Within ML-r²SCAN+rVV10 with HSE06 band edges, a Fe(110) contact to BaO2(001) (remark: this method failed a lab check) is found to have an electron barrier of 3.03 eV.